| Formula | Symmetry | Method | Reflectance at a wavelength of 650 nm [%] |
|---|---|---|---|
| Cu2MoMg2 | C2/m | ML-r2SCAN | 55.7 |
| Sr3Al3In6GeSe2 | I-4m2 | ML-r2SCAN | 55.3 |
| Au3Mg9Ag2 | Immm, #71 | ML-r2SCAN | 76.8 |
| Y2RuSn6 | C2/m, #12 | ML-r2SCAN | 56.7 |
| NiPdSn4 | P4/mmm, #123 | ML-r2SCAN | 63.8 |
| Mo4Ir2AlSi | P-4m2 | ML-r2SCAN | 58.1 |
| Ni4W3Br | Pmm2, #25 | ML-r2SCAN | 54.0 |
| Ti4AsC3 | P63/mmc, #194 | ML-r2SCAN | 50.3 |